# Surrogate-model predictions for materials that may not exist (not calculations)

| Formula | Space group | System | Functional | IP [eV] |
|---|---|---|---|---|
| trigonal BiScTeO<sub>6</sub> | P-31c | (10-10)-oriented surface | ML-r²SCAN+rVV10 | 6.25 |
| triclinic SrSnSe<sub>3</sub> | P-1 | (021)-oriented surface | ML-r²SCAN+rVV10 | 5.75 |
| tetragonal CaSnTe<sub>2</sub> | I4<sub>1</sub>/amd | (103)-oriented surface | ML-r²SCAN | 4.33 |
| monoclinic Sn<sub>3</sub>(AsO<sub>4</sub>)<sub>2</sub> | P2<sub>1</sub>/c | (100)-oriented surface | ML-r²SCAN | 6.06 |
| cubic Cs<sub>2</sub>LiFeF<sub>6</sub> | Fm-3m | (111)-oriented surface | ML-r²SCAN | 5.54 |
| orthorhombic RbPtCl<sub>3</sub> | Pnma | (100)-oriented surface | ML-r²SCAN | 5.47 |
| monoclinic Al<sub>2</sub>S<sub>3</sub> | Cc | (021)-oriented surface | ML-r²SCAN+rVV10 | 6.52 |
| tetragonal CsK<sub>2</sub>NaH<sub>4</sub> | I4/mmm | (001)-oriented surface | ML-r²SCAN | 3.44 |
| monoclinic TlRbMnTe<sub>3</sub> | P2<sub>1</sub>/c | (100)-oriented surface | ML-r²SCAN | 4.38 |
| monoclinic Si<sub>2</sub>TcO<sub>6</sub> | P2<sub>1</sub>/c | (010)-oriented surface | ML-r²SCAN | 7.13 |
| orthorhombic MgSiN<sub>2</sub> | Pna2<sub>1</sub> | (100)-oriented surface | ML-r²SCAN | 4.89 |
| Rb2Mg2Ti2O7 | P-31m | (10-11) surface | ML-r²SCAN+U | 4.63 |
| KMnO₂ (potassium manganese oxide) | Pmmn | (0 1 0) surface plane | ML-r²SCAN | 2.15 |
| monoclinic Cs<sub>3</sub>BiTe<sub>3</sub> | C2/c | (001)-oriented surface | ML-r²SCAN+rVV10 | 3.86 |
| triclinic Sr<sub>8</sub>Zr<sub>7</sub>MoO<sub>24</sub> | P-1 | (10-1)-oriented surface | ML-r²SCAN+U | 3.31 |
| hexagonal Rb<sub>6</sub>ZnS<sub>4</sub> | P6<sub>3</sub>mc | (10-10)-oriented surface | ML-r²SCAN+rVV10 | 2.44 |
| triclinic Li<sub>4</sub>GaB<sub>3</sub>H<sub>16</sub> | P-1 | (01-1)-oriented surface | ML-r²SCAN | 7.26 |
| monoclinic SrAs<sub>4</sub>O<sub>11</sub> | C2/m | (10-1)-oriented surface | ML-r²SCAN | 7.76 |
| rhombohedral GdYSe<sub>2</sub>F<sub>2</sub> | R-3m | (01-12)-oriented surface | ML-r²SCAN+rVV10 | 5.85 |
| monoclinic GaInTeSe<sub>2</sub> | Cc | (010)-oriented surface | ML-r²SCAN+rVV10 | 5.63 |
| orthorhombic YScSe<sub>3</sub> | Pnma | (100)-oriented surface | ML-r²SCAN+rVV10 | 5.97 |
| monoclinic Ga<sub>2</sub>Te<sub>2</sub>S | Cc | (010)-oriented surface | ML-r²SCAN+rVV10 | 5.58 |
| tetragonal BaFe<sub>2</sub>S<sub>4</sub> | P4/nbm | (101)-oriented surface | ML-r²SCAN | 5.52 |
| trigonal CaSnTeO<sub>6</sub> | P-31c | (0001)-oriented surface | ML-r²SCAN | 5.67 |
| cubic VLiF<sub>6</sub> | Fm-3m | (331)-oriented surface | ML-r²SCAN | 10.10 |
| triclinic Al<sub>3</sub>Te<sub>5</sub> | P1 | (201)-oriented surface | ML-r²SCAN+D4 | 5.27 |
| orthorhombic RbLa<sub>2</sub>CuS<sub>4</sub> | Cmcm | (130)-oriented surface | ML-r²SCAN+rVV10 | 4.13 |
| triclinic C<sub>26</sub>H<sub>29</sub>HgNO<sub>3</sub> | P1 | (012)-oriented surface | ML-r²SCAN+rVV10 | 5.45 |
| Ag2Mn3O7 | C2 | (101) surface | ML-r²SCAN | 5.79 |
| KMoIO7 | Cmc21 | (010) surface | ML-r²SCAN+U+rVV10 | 6.54 |
| monoclinic GeW<sub>2</sub>O<sub>8</sub> | C2/m | (10-1)-oriented surface | ML-r²SCAN | 8.74 |
| trigonal Rb<sub>2</sub>PtC<sub>2</sub> | P-3m1 | (20-21)-oriented surface | ML-r²SCAN+rVV10 | 1.96 |